This document contains no calculations or measurements, only machine-learned estimates of what each named method would give. Some random noise has been added.

The ML-predicted r2SCAN number for the work of separation after relaxation of an overlayer of Sn(100) on caesium chloride-type RuSi(110) with 0.62 ML of H at the buried interface (remark: not checked against measurements) is about 0.5 J/m².
Applied to the interface between TiN(001) and Ta2C(01-12) (anti-CdI2 structure) containing a sheet density of 8.8e14 C atoms per cm² (remark: this method has passed no lab check, and failed one on pairs that react), ML-predicted r2SCAN+rVV10 gives the relaxed work of adhesion as 1.28 J/m².
The value we adopt for the ML-predicted r2SCAN+rVV10 work of separation of Pt(111)/rutile-type GeO2(101) with 2.2 atoms of O per square nanometre between film and substrate (remark: this method failed a lab check: a work of adhesion's change between two substrates) is 1.3 J/m².
The ML-predicted r2SCAN functional places the interfacial work of separation for a film of Nb(110) on HfSi2(111) (C49 structure) with O at a dose of 9.6e14 cm^-2 at the interface (remark: not checked against measurements) at about 1.0 J/m2.
Question: For the interface between Pt(001) and β-silicon nitride-type Si3N4(0001) containing 1/2 ML of F (remark: not checked against measurements), what is the relaxed work of separation (cost per unit area of detaching the film, with the impurity on the more favourable face) in ML-predicted r2SCAN? Answer: about 0.8 J/m2.
Question: For TiN(001) bonded to rock salt-type HfC(001) with 11.7 B atoms per square nanometre in between (remark: this method has passed no lab check, and failed one on pairs that react), what is the relaxed adhesion energy (work per area to split the interface, minimized over which surface keeps the impurity) in ML-predicted r2SCAN+rVV10? Answer: 2.05 J/m².
Within ML-predicted r2SCAN+rVV10, the relaxed separation energy per unit area for the interface between RuAl(110) and α-MoB-type MoB(112) containing a sheet density of 1.2e15 S atoms per cm² (remark: this method has passed no lab check, and failed one on pairs that react) comes to about 1.9 J/m².
For In(101) on ζ-Fe2N-type Mo2C(111) with 0.60 ML of Mn trapped beneath the film (remark: this method has passed no lab check, and failed one on pairs that react), ML-predicted r2SCAN+rVV10 gives the relaxed interfacial work of separation as about 3.1 J/m².
[ML-predicted r2SCAN] The separation energy per unit area (after relaxation, impurity kept on the side that minimizes the energy) for a film of Ir(001) on LiF(110) (rock salt structure) with 9.0e14 atoms/cm² of Cr at the interface (remark: not checked against measurements) is 1.33 J/m2.
The ML-predicted r2SCAN+rVV10 number for the relaxed work of adhesion of the Ni(111)-on-tetragonal zirconia-type ZrO2(101) interface carrying Zr at an areal density of 4.4 nm^-2 (remark: this method failed a lab check: a work of adhesion's change between two substrates) is 1.5 J/m².
Property: relaxed interfacial work of separation; system: an interface holding B at an areal density of 8.1 nm^-2 between Rh(111) and Si-ended La2SiO5(010) (X1 oxyorthosilicate structure) (remark: this method failed a lab check: a work of adhesion's change between two substrates); ML-predicted r2SCAN+rVV10 value: about 1.9 J/m².
